# A fitted model's guesses for possibly hypothetical materials (not simulated directly)

Within ML-QSGW, Na$_{3}$O$_{4}$Y (P2/c, No. 13) is found to have a predicted band gap of 7.87 eV.